Approximate values from a learned model for materials that may not exist:

ML-DFT-r2SCAN predicts that the (001) La3C2 surface in C2/m, monoclinic has a γ_surf of 0.49 J/m². ML-r2SCAN+U predicts that Cr3Zn2O8 in P63mc, hexagonal (remark: without LO-TO splitting) has an ω_max(Γ) of 743 cm⁻¹. ML-r2SCAN+rVV10 predicts that bilayer TiTaTe4 (remark: this method failed a lab check) has an interlayer separation energy of 0.362 J/m². ML-DFT-r2SCAN predicts that the (101) surface of NaTa3O8 in P21/m (from the bulk band edges) has an ionization potential (IP) of 8.55 eV. ML-r2SCAN with HSE06 band edges predicts that Hf-site Nb in orthorhombic HfSrO3 in Pnma, orthorhombic (at the chemical potential limit most favorable to the defect) (remark: further charges may be stable) has a midgap formation energy of -0.23 eV. ML-r2SCAN+rVV10 gives Mg3SnSe2I4 in R-3m an estimated band gap of 1.46 eV. ML-HSE06 + spin-orbit coupling gives Al0.625Ga0.375Sb/Hg0.375Zn0.125Cd0.5Se0.5625Te0.4375 on InP(001) (remark: this method failed a lab check) a CBO (Hg0.375Zn0.125Cd0.5Se0.5625Te0.4375 relative to Al0.625Ga0.375Sb) of -1.03 eV. ML-r2SCAN+rVV10 predicts that Bi3Fe2 in R-3c, rhombohedral (remark: without LO-TO splitting) has an ω_max(Γ) of 215 cm⁻¹. ML-r2SCAN+rVV10 gives BiNaTeS in C2/m, monoclinic an incompressibility of 33.7 GPa. ML-DFT-r2SCAN predicts that a neutral Sr vacancy defect in Sr2GeO4 in I4/mmm, tetragonal (Sr-rich conditions) has an E_form of 9.31 eV. ML-DFT-r2SCAN predicts that the (110) V2CaO6 surface in P-1, triclinic has an ionization potential (IP) of 7.81 eV. ML-r2SCAN+rVV10 with HSE06 band edges predicts that Ru(0001) on SrO(001) (rock salt structure) has an n-type Schottky barrier of 2.47 eV. ML-r2SCAN+rVV10 with HSE06 band edges gives GaSe monolayer supported on HfSiS (remark: this method failed a lab check) an n-type Schottky barrier of 1.40 eV. an ML model of a dielectric-dependent hybrid + spin-orbit coupling predicts that the KTaO3–SrSnO3 heterointerface, (001) orientation, at the in-plane lattice constant of CaZrO3 (remark: this method failed a lab check) has a VBO (KTaO3 relative to SrSnO3) of 0.53 eV. ML-DFT-r2SCAN gives Cr3RbCs2O6 in P-1, triclinic an E_f of -2.06 eV atom⁻¹. an ML model of a dielectric-dependent hybrid + spin-orbit coupling gives the LaScO3–KNb0.5Sb0.5O3 heterointerface, (001) orientation, at the in-plane lattice constant of KTaO3 (remark: this method failed a lab check) a VBO (LaScO3 relative to KNb0.5Sb0.5O3) of 0.33 eV. ML-DFT-r2SCAN gives amorphous 35.1Al2O3-48.6SiO2-16.2TiO2 (mol%) (remark: a learned potential made the glass) a static relative permittivity of 7.28. ML-DFT-HSE06 gives Np4Cr2SbTe6Pd4O3 in P4/nmm, tetragonal an estimated band gap of 0.00 eV. an ML model of the study of adsorption in HSE06 (starting from r2SCAN+rVV10's structures) predicts that the (100) surface of Cs3SiSe3 in C2/c has a HSE06 adsorption energy of CO of -0.14 eV. ML-r2SCAN+rVV10 predicts that Bi2Te2S in R-3m, rhombohedral (at T = 300 K) has a kL (no isotope scattering) of 2.05 W/m-K. ML-r2SCAN+rVV10 gives bilayer CrTeS (remark: this method failed a lab check) an interlayer separation energy of 0.442 J/m². ML-HSE06 + spin-orbit coupling gives the Al0.25Ga0.75As–In0.625Ga0.375P heterointerface, (001) orientation, at the in-plane lattice constant of GaAs (remark: this method failed a lab check) a VBO (Al0.25Ga0.75As relative to In0.625Ga0.375P) of 0.28 eV. ML-DFT-r2SCAN gives Fe69Pb22P9 glass (remark: a learned potential made the glass; the modulus is about 15% above a fully relaxed glass's) a Young's modulus (Y) of 76 GPa. ML-r2SCAN+rVV10 predicts that SnO2-terminated BaSnO3 (001) with a Sb (0001) overlayer (remark: this method failed a lab check) has a work of separation (WoS) of 0.65 J/m². ML-DFT-HSE06 predicts that P-site C in SnZnP2 in I-42d, tetragonal (remark: further charges may be stable) has an acceptor ionization energy (0/-) of 0.03 eV. ML-r2SCAN+rVV10 predicts that WSe2 monolayer supported on RuO2 (110) has a work of adhesion W_adh for rigid separation of 0.42 J/m². ML-r2SCAN+rVV10 gives ScNb3Si4 in Pm a modulus of rigidity of 104 GPa. ML-r2SCANh predicts that MgB2O4 in I422, tetragonal (remark: without LO-TO splitting) has an ω_max(Γ) of 1251 cm⁻¹. ML-DFT-r2SCAN predicts that the (10-10) Re7CN2 surface in P-6m2, hexagonal has an electron work function of 5.17 eV. ML-r2SCAN+rVV10 predicts that Mg9Sb5S5 in P4/n has a modulus of rigidity of 19.1 GPa. ML-DFT-r2SCAN gives niobium in cobalt at 550 K a free energy change per solute atom on segregation from the bulk to grain boundaries of -0.55 eV. ML-r2SCAN+rVV10 predicts that Be2Mg2ON2 in R-3m, rhombohedral has an E_f of -1.78 eV atom⁻¹.